InTi2O4(VO4) [P3_2] by ML-HSE06 -> estimated SOC-corrected band gap 3.9 eV
Na(H3NO4)(H2NO4) [P-4] by ML-HSE06 -> estimated SOC-corrected band gap 5.4 eV
Sc4GeTe3 [I4/mmm] by ML-r²SCAN -> estimated SOC-corrected band gap 0.0 eV
Sr(H2S)(SH)2 [Pmc21] by ML-HSE06 -> estimated SOC-corrected band gap 4.9 eV